Estimated by a model fitted to DFT

When Fm-3m Al(110) on R-3m Bi4Se3(0001) is calculated with ML-predicted r2SCAN+rVV10, the work of separation (WoS) is 0.62 J m-2.
We ran ML-predicted r2SCAN+rVV10 on Hf3Te2(001) deposited on FeNi3(111) and found that its work of separation (WoS) is 1.19 J m-2.